Machine-learning estimates, not calculations

| compound | space group | system | method | result |
|---|---|---|---|---|
| α-quartz SiO2 | P3221 | carbon in place of one oxygen atom next to lithium in place of one silicon atom | ML-estimated HSE06 | binding energy (positive if they attract) (C_O(0) + Li_Si(-1) → C_O–Li_Si(-1)) 4.97 eV |
| β-Ga2O3 | - | Co interstitial, q = 0 | estimated r2SCAN | migration barrier 0.07 eV |